Surrogate-model predictions

At the surrogate r2SCAN+rVV10 level, a NbSe2(0001) (P6_3/mmc)/Ru(10-10) (P6_3/mmc) stack shows an ideal work of separation of 2.18 J/m^2. At the surrogate r2SCAN+rVV10 level, a Na(100) (Im-3m)/K2Te(110) (Fm-3m) stack (remark: this method failed a lab check: work of separation) shows an ideal work of separation of 0.28 J/m^2.